Learned estimates of DFT results for known or invented materials (not calculations)

We ran ML-r2SCAN meta-GGA on NZnSi in Pnma and found that its least unscreened plasma energy over polarisations is 1.12 eV.